Task: estimate the ML-r2SCAN meta-GGA result for Sr3PtIn3Ge2 (P-62m).
Answer: elastic stiffness constant C33 106 GPa

Task: estimate the ML-r²SCAN+rVV10 result for C₁₀H₂₀N₂O₂ (P1̄).
Answer: estimated minimum direct band gap 5.1 eV